Learned estimates of DFT results for materials that may not exist (not calculations)

Compound	Symmetry	Theory	Estimated band-gap energy [eV]
MgMo2O2(PO4)2	P1	ML-r²SCAN+U	1.02
Y6Hf6In3Ir5Pd3	P-3m1	ML-r²SCAN	0.00